crystal	symmetry	case	theory	remark	result
Ti2AlN/AlN(000-1)	-	-	ML-r2SCAN with HSE06 band edges	this method failed a lab check	electron Schottky barrier 0.37 eV
B2 Ca1 Na1 O6 Sc1	R-3	-	ML-DFT-r2SCAN	-	predicted band gap 5.06 eV
Co1 Mg1 Sr2	P31	-	ML-DFT-r2SCAN	-	bulk modulus 21.5 GPa
β-Al1.25In0.5Ga0.25O3/β-Ga1.5Al0.5O3 heterostructure (substrate: β-Ga2O3(010))	-	-	an ML model of a dielectric-dependent hybrid + spin-orbit coupling	this method failed a lab check	CBM of β-Al0.5Ga1.5O3 relative to β-Al1.25In0.5Ga0.25O3 0.08 eV
CaBi in contact with a-ZrO2	-	-	ML-DFT-r2SCAN	a learned potential made the glass	unrelaxed work of separation 2.03 J/m2
Ag3 Ba2 Ni1 Sn4	P-4m2	-	ML-DFT-r2SCAN	-	enthalpy of formation -0.37 eV/atom
Au1 Cs1 I6	P-1	-	ML-r2SCAN+rVV10	-	predicted band gap 0.94 eV
Zn-Ga-Al-O glass (cation ratio Zn:Ga:Al = 70:24:6)	-	-	ML-r2SCAN+rVV10	a learned potential made the glass	E_form -1.78 eV/atom
Ni3 Sr2 (0001) surface	P-3	-	ML-DFT-r2SCAN	-	vacuum work function 2.80 eV
Ru1 Sn3	Cmcm	-	ML-DFT-r2SCAN	-	bulk modulus 90 GPa
antimony telluride (20-1) surface	C2/m	from the bulk band edges	ML-DFT-HSE06	-	ionization potential 4.82 eV
Cs1 Ge1 O5 Pa1	C2/c	-	ML-DFT-r2SCAN	-	static dielectric constant 12.9
In1 K1 Mg5 O7	P2/m	-	ML-r2SCAN and r2SCAN+rVV10	-	static dielectric constant 10.3
B2 N4 Nd1 Y1 (10-14) surface	R32	-	ML-DFT-r2SCAN	4f levels left out	ionization potential 3.68 eV
amorphous Ga26Sb15Se59	-	-	ML-DFT-r2SCAN	a learned potential made the glass	low-frequency dielectric constant 16.8
zinc metavanadate	C2/m	H interstitial	ML-DFT-HSE06	further charges may be stable	ε(+1/0) − E_v 2.18 eV
CuO	Cmm2	O migration by the vacancy mechanism, charge: -2, path: the easiest	ML-r2SCAN on a learned potential's paths	-	migration energy ΔE_m 1.08 eV
CsReO2F4	P-421m	-	ML-DFT-HSE06	-	electronic contribution to the dielectric constant 2.32
C2/m In2Ge2O7(010)/Fm-3m Cu(100) junction	-	-	ML-r2SCAN+rVV10	this method failed a lab check	work of separation per unit area 1.76 J/m2
SrHfO3/Ba0.5Pb0.5HfO3 on CaSnO3(001)	-	-	an ML model of a dielectric-dependent hybrid + spin-orbit coupling	this method failed a lab check	CBM of Ba0.5Pb0.5HfO3 relative to SrHfO3 -1.48 eV
BaMg4Te5	I-4	-	ML-r2SCAN+rVV10	-	bulk modulus 32.4 GPa
Nb3 Se2	I4/mmm	-	ML-DFT-r2SCAN	-	intrinsic resistivity at 300 K 27.3 μΩ cm
Cr1 P1 Ti1	Pnma	interchange of one Cr atom and one Ti atom, charge: 0	ML-DFT-r2SCAN	-	defect formation energy E_form of a closely spaced antisite pair 1.80 eV
ScSn2/BAs(001)	-	-	ML-r2SCAN with HSE06 band edges	this method failed a lab check	electron Schottky barrier 0.99 eV